Surrogate-model predictions

{"compound": "Sc₄C₃(110) covered by Hf₃Si₂(110)", "method": "ML-estimated r2SCAN+rVV10", "remark": "this method failed a lab check: work of separation", "work of separation per unit area [J/m2]": 3.53}
{"compound": "P4/mbm Nb3Si2(100) on I41/amd ScVO4(101)", "method": "ML-estimated r2SCAN+rVV10", "remark": "this method failed a lab check: work of separation", "work of separation per unit area [J/m2]": 1.85}